Predictions of a model fitted to DFT for possibly hypothetical materials

Calculations on Zr2Be [Cmcm] with ML-r2SCAN yield a hyperbolic bandwidth of 0.00 eV.